Crystal, Symmetry, System, Functional, Result
Mg(0001)/1L-PdS2 contact, -, -, ML-r2SCAN+rVV10, unrelaxed W_sep 2.99 J m-2
SnHf2, #194, "neutral vacant Hf site, Hf-rich chemical potentials", ML-r2SCAN meta-GGA, E_f 1.21 eV